{"formula": "Pm-3m TlBr(110) on P4mm BaTiO3(210)", "xc": "ML-r²SCAN+rVV10 with HSE06 band edges", "VBO (film relative to the substrate) [eV]": 0.79}
{"formula": "Si–Ge–O–N glass (35.3 at.% Si, 4.8 at.% Ge, 19.2 at.% O and 40.7 at.% N)", "xc": "ML-r²SCAN+rVV10", "remark": "a learned potential made the glass", "ρ [g/cm³]": 3.10}
{"formula": "Li3TlTiSe4", "sg": "Pnma", "case": "(010) surface", "xc": "ML-BEEF-vdW, on RPBE's structures", "BEEF-vdW adsorption energy of OOH [eV]": 3.92}
{"formula": "LiScRuGe (lithium scandium ruthenium germanide)", "sg": "F-43m", "xc": "ML-DFT-r2SCAN", "estimated band-gap energy [eV]": 0.00}